crystalline TiLaN2 on amorphous HfO2
functional: ML-DFT-r2SCAN
remark: a learned potential made the glass
unrelaxed work of adhesion: 2.4 J m-2

Na₀.₅K₀.₅TaO₃–CaZrO₃ heterointerface on a (001) PrScO₃ substrate
functional: an ML model of a dielectric-dependent hybrid+SOC
remark: this method failed a lab check
valence band discontinuity ΔEv (positive if higher in K₀.₅Na₀.₅TaO₃): 0.4 eV